orthorhombic Li2MgZn3O9 (Pnnm, orthorhombic) was studied in ML-r2SCAN+U, where its E_f equals -1.37 eV/atom. Within ML-r2SCAN, Si0.75Al0.22Y0.03O0.938N0.625 glass (remark: a learned potential made the glass) is found to have a ΔE_f of -2.15 eV/atom. Sb at the Te position (SbTe) in tetragonal AgZn2InTe4 (I-42m, tetragonal) (in the growth that favours it most) was studied in ML-r2SCAN+rVV10 with HSE06 band edges (remark: further charges may be stable), where its formation energy with the Fermi level at midgap equals 0.67 eV. crystalline Zr3NbN4 on amorphous ZrO2 was studied in ML-r2SCAN (remark: a learned potential made the glass), where its rigid work of separation equals 2.55 J m⁻². tetragonal LaThCo4B4 (P4/mmm, tetragonal) was studied in ML-r2SCAN, quasi-harmonic to first order, where its α_V/3 at 300 K (r2SCAN) equals 7.2 ppm/°C. LaAl2BO6 (R-3) was studied in ML-r2SCAN+U (remark: without LO-TO splitting), where its highest phonon wavenumber at q = 0 (without LO–TO splitting) equals 1064 1/cm. The (11-1) surface of BeThSiO5 (P21/c) (from the bulk band edges) was studied in ML-HSE06, where its ionization potential equals 8.19 eV. Within ML-r2SCAN, In3WO6 (Cm) is found to have a modulus of elasticity in shear of 55 GPa.